Learned estimates of DFT results (not simulated directly):

## WRe2C (P-6m2, no. 187), (0001)-oriented surface
ML-RPBE results
DFT-RPBE adsorption energy E_ads of H: -0.58 eV

## ZnAlRhO4 (Imma, no. 74), (121)-oriented surface
ML-r²SCAN results
F adsorption energy (r2SCAN): -1.09 eV

## Co2Ge3O8 (C2/m, no. 12), (100)-oriented surface
an ML model of the study of adsorption in HSE06+D4 (starting from r2SCAN's structures) results
OH adsorption energy (HSE06+D4): 1.02 eV

## CoTi3Li2 (P63/mmc), (10-10) surface
ML-r²SCAN results
Cl adsorption energy (r2SCAN): -2.95 eV

## Hf2TaRu5Re2 (P4/mbm, no. 127), (111)-oriented surface
ML-BEEF-vdW, on RPBE's structures results
H adsorption energy (BEEF-vdW): -0.82 eV

## AgInS2 (R-3m, no. 166), (02-21)-oriented surface
ML-BEEF-vdW, on RPBE's structures results
BEEF-vdW adsorption energy of OH: 0.85 eV

## Pr2NbO4(AsO4) (I-4m2), (100) surface
an ML model of the study of adsorption in HSE06 (starting from r2SCAN's structures) results
E_ads of OH (HSE06): 2.32 eV

## LiPt2ScSe2 (P-4m2, no. 115), (112)-oriented surface
an ML model of the study of adsorption in HSE06 (starting from r2SCAN's structures) results
hybrid-DFT (HSE06) adsorption energy for *S: -1.16 eV